| Formula | Symmetry | Case | Functional | Remark | Result |
|---|---|---|---|---|---|
| RhGa/Si(100) contact, with interfacial Ag | - | - | ML-r2SCAN | - | interface energy 0.61 J/m2 |
| MgHgSnS4 | Imma | (011) surface | ML-r2SCAN | - | surface energy per unit area 0.44 J/m2 |
| Ca₄HfBiSbMoO₁₂ | P1̄ | - | ML-r2SCAN+U | - | formation energy per atom -2.73 eV/atom |
| GaN with an a-Sn₀.₈Nb₀.₂O₂.₁ overlayer | - | - | ML-r2SCAN with hybrid band edges | a learned potential made the glass; this method failed a lab check | barrier height for electrons going from GaN to Sn₀.₈Nb₀.₂O₂.₁ -0.56 eV |
| cubic Sc₃InN(100) deposited on cubic Li₂Se(111), fit 2 | - | - | ML-r2SCAN+rVV10 with HSE06 band edges | this method failed a lab check | Schottky barrier Φn 0.58 eV |
| La₂Cu | Pnma | (001) slab | ML-r2SCAN+rVV10 | - | WF 2.74 eV |
| Al₅Ag₁₂MoRu₆Pt₉ | Cmmm | (010) slab | ML-r2SCAN | - | H₂O adsorption energy (r2SCAN) -0.35 eV |
| Ba2Ni4GaIn3 | P-4m2 | - | ML-r2SCAN | - | Drude plasma energy ħΩ_p 3.84 eV |
| NaCaGa3P4 | P2221 | - | ML-r2SCAN | - | formation energy per atom -0.67 eV/atom |
| amorphous As₃₀Ge₁₅Te₅₅ | - | - | ML-r2SCAN+D3 | a learned potential made the glass | formation energy E_f 0.10 eV/atom |
| BaMg₃F₈ | Pm3̄m | Rb_Ba defect, in the growth environment that most promotes this defect | ML-r2SCAN with HSE06 band edges | further charges may be stable | formation energy for EF in the middle of the band gap -1.52 eV |
| Ti13BeP3N13 | C2/m | (010) surface | ML-RPBE | - | ΔE_OH* (RPBE) -0.74 eV |
| SnS2 | Fd-3m | interstitial H | an ML model of the study of a defect (r2SCAN, against HSE06's band edges) | further charges may be stable | defect formation energy at mid-gap under the most favorable growth conditions 0.44 eV |
| Zr(0001) in contact with CaO(001) | - | - | ML-r2SCAN+rVV10 with HSE06 band edges | - | Schottky barrier Φn 1.22 eV |
| MgSe/InAsP (P content 68.75%) heterostructure, strained to In₀.₅₆₂₅Ga₀.₄₃₇₅As (001) | - | - | ML-HSE06 + SOC | this method failed a lab check | barrier height for electrons going from MgSe to InAs₀.₃₁₂₅P₀.₆₈₇₅ -0.93 eV |
| amorphous Fe74La26 oxide | - | - | ML-r2SCAN+rVV10 | a learned potential made the glass | tensile modulus 89 GPa |